All results below come from a machine-learned surrogate that estimates what the named method would give; none is a calculation or measurement. Some random noise has been added.

The value we adopt for the estimated HSE06 binding energy (positive if they attract) (between neutral defects) of the palladium-oxygen pair (Pd$_\text{i}$–O$_\text{Si}$) in Si-I is 1.9 eV.
When Ag on Si's site next to Au on Si's site in diamond cubic Si (Fd-3m) is treated with estimated HSE06, the pair binding energy (positive if bound) for neutral defects is about 1.12 eV.
Entry for interstitial B next to interstitial Mn in diamond-cubic Ge (Fd-3m): estimated HSE06 complex binding energy for neutral defects (positive = bound) = 2.3 eV.
In the estimated HSE06 description of the complex formed when an interstitial Li atom joins a vacancy with three Al on neighbouring lattice sites in diamond cubic Si (Fd-3m), the neutral-interstitial binding energy is 1.18 eV.
Evaluating the complex binding energy for neutral pair from neutral constituents (positive means attraction) for a defect pair of copper at a substitutional site and chromium in an interstitial position (Cu<sub>Si</sub>–Cr<sub>i</sub>) in diamond cubic Si with estimated HSE06 gives about 2.26 eV.
The estimated HSE06 prediction for the interstitial detachment energy (cost of moving the added interstitial far from the cluster, all species neutral) of the Ti_i defect attached to the vacancy-centred Se2V cluster in diamond-cubic Ge (Fd-3m) is 2.2 eV.
With the estimated HSE06 functional, the association energy (positive means attraction) for neutral pair from neutral constituents for the complex formed by carbon on a lattice site and molybdenum at an interstitial site in α-germanium works out to 1.8 eV.
